Estimated by a model fitted to DFT

crystal	symmetry	system	functional	result
θ-Al2O3	-	N on the O sublattice next to substitutional Br on the O site	estimated HSE06	energy lowering upon pairing, Br_O(-1) + N_O(-1) → Br_O–N_O(-2) 0.03 eV
monoclinic HfO2	-	nearest-neighbour pair of the Fe_i defect and an interstitial Cu atom	estimated HSE06	complex binding energy for total charge +5 -0.98 eV
bulk hexagonal BN	-	1NN complex of Fe substituting for B with substitutional Cu on the B site	ML-estimated HSE06	binding energy (positive if they attract) (Cu_B(-2) + Fe_B(0) → Cu_B–Fe_B(-2)) 0.67 eV
HfZrO4	Pc	Sr_Hf-Cu_i pair, an ordered alloy	ML-estimated HSE06	binding energy (positive if they attract) (Fermi level at mid-gap) 0.55 eV
bulk 2H-WSe2	-	Cl substituting for Se immediately neighbouring Li on the W sublattice	surrogate HSE06	energy lowering upon pairing, Cl_Se(+1) + Li_W(-1) → Cl_Se–Li_W(0) 1.69 eV
2H-AlN	-	Ge on the Al sublattice immediately neighbouring Nb occupying one Al site	ML-predicted HSE06	fixed-charge binding energy (q = +2) -0.43 eV
bixbyite In2O3	-	substitutional silicon on the indium sublattice beside manganese in place of one indium atom	ML-estimated HSE06	binding energy (positive if they attract) (Fermi level at the conduction band's bottom) 0.19 eV
CuAu-type InGaAs2	-	Mg on Ga's site next to interstitial H, an ordered alloy	ML-HSE06	binding energy in the neutral charge state 1.18 eV
β-Si3N4	-	Be in place of one Si atom next to P replacing a Si atom	ML-predicted HSE06	binding energy (positive if they attract) (Be_Si(-2) + P_Si(+1) → Be_Si–P_Si(-1)) 1.48 eV
zinc-blende AlAs	-	F occupying one As site as a nearest neighbour of the V_As defect	estimated HSE06	reaction energy gain for F_As(+1) + v_As(+1) → F_As–v_As(+2) 0.56 eV
HfSiO4	I41/amd	1NN complex of the P_Si substitutional defect with the Ag_Hf substitutional defect	ML-predicted HSE06	binding energy (positive if they attract) (Ag_Hf(0) + P_Si(+1) → Ag_Hf–P_Si(+1)) 0.36 eV
periclase (MgO)	-	F on the O sublattice in the first coordination shell of Zn occupying one Mg site	estimated HSE06	neutral-state association energy 1.17 eV